Surrogate-model predictions

We ran surrogate HSE06 on a nearest-neighbor pair of a Cu atom at an interstitial site and a Nb atom occupying a Zr site in monoclinic ZrO2 (remark: shallow levels aren't counted) and found that its transition level above valence band (+2/+1) is 3.52 eV. We ran estimated HSE06 on Nb on Al's site next to interstitial Co in wurtzite AlN (remark: shallow levels aren't counted) and found that its +4/+3 level relative to the VBM is 0.88 eV. We ran estimated HSE06 on the Ta_Ga-W_Ga pair in wurtzite GaN (remark: shallow levels aren't counted) and found that its transition level above valence band (+2/+1) is 2.28 eV. When a nearest-neighbor pair of P in place of one O atom and a Mg atom occupying a Hf site in baddeleyite-type HfO2 is calculated with surrogate HSE06 (remark: shallow levels aren't counted), the thermodynamic +1/-1 level above the valence band is 3.2 eV. When a nearest-neighbor pair of Si at a C site and K replacing a C atom in C in Fd-3m is calculated with ML-estimated HSE06 (remark: shallow levels aren't counted), the transition level above valence band (+2/+1) is 0.14 eV. When gallium on the silicon site neighboring vanadium on the silicon site in 4H-silicon carbide is calculated with ML-HSE06 (remark: shallow levels aren't counted), the acceptor level (−1/0) above Ev is 1.57 eV. When interstitial K and the H_i defect on neighbouring sites in alpha-Ge is calculated with ML-estimated HSE06 (remark: shallow levels aren't counted), the transition level above valence band (+2/0) is 0.04 eV. When the As_Ga-N_O complex in β-Ga2O3 is calculated with ML-predicted HSE06 (remark: shallow levels aren't counted), the +5/+3 ionization level above the VBM is 0.46 eV. We ran surrogate HSE06 on the Fe_Si-V_Si complex in alpha-quartz SiO2 in P3221 (remark: shallow levels aren't counted) and found that its thermodynamic charge transition level (-4/-5) from the valence band is 6.21 eV. When a single La atom replacing Hf next to substitutional Ca on the Hf site in Hf0.5Zr0.5O2 in hafnia's polar orthorhombic form, with Hf and Zr in alternate (001) planes is calculated with surrogate HSE06 (remark: shallow levels aren't counted), the ε(+2/+1) − E_V is 0.33 eV. When In on Ge's site next to N on Ge's site in SiGe, ordered as zinc blende (the real alloy is random) is calculated with ML-predicted HSE06 (remark: shallow levels aren't counted), the transition level above valence band (-1/-2) is 1.03 eV. We ran surrogate HSE06 on Ge on the Al site next to Sc on the Al site in alpha-Al2O3 in R-3c (remark: shallow levels aren't counted) and found that its +1/-1 charge-state transition energy above the VBM is 5.53 eV.